Estimated by a model fitted to DFT

According to surrogate HSE06, mobile interstitial Mn [+1] in HfO2 (Pca21) (polar orthorhombic) has a diffusion barrier of 2.33 eV.